Q: What does ML-r²SCAN+rVV10 give for Rb2ZnS2 in Ibam?
A: The B_0 is 27.3 GPa.